Estimates from a network trained on simulations for materials that may not exist (not first-principles results):

Calculations on Al₅AuMo₄ [No. 14] with ML-r²SCAN yield a spin polarization of the current of 4 %. With ML-r²SCAN, we obtain for Ca₂RhRuSi₂ [No. 115] a spin polarization of the current of 10 %. With ML-r²SCAN, we obtain for Co₂Cr₃Ir₃ [No. 47] a spin polarization of the current of -4 %. Calculations on Ba₂FePt₂ [No. 166] with ML-r²SCAN+rVV10 yield a spin polarization of the current of 15 %.